Machine-learning estimates, not calculations

surrogate HSE06 predicts that Fe at an interstitial site directly beside a vacant O site in polar orthorhombic HfO2 (remark: shallow levels aren't counted) has a +4/+3 thermodynamic level (from VBM) of 2.32 eV.